tetragonal Ca3PdMg2 (P4/mmm)
functional: ML-r2SCAN meta-GGA
percentage of solar radiation absorbed by an opaque slab: 28.4 %

MgRh4Ir3 (C2/m)
functional: ML-r2SCAN meta-GGA
percentage of solar radiation absorbed by an opaque slab: 21.8 %

orthorhombic SrAu2Zn5 (Immm)
functional: ML-r2SCAN meta-GGA
percentage of solar radiation absorbed by an opaque slab: 23.8 %

orthorhombic BaSc3S4 (Cmmm)
functional: ML-r2SCAN+rVV10
percentage of solar radiation absorbed by an opaque slab: 45.2 %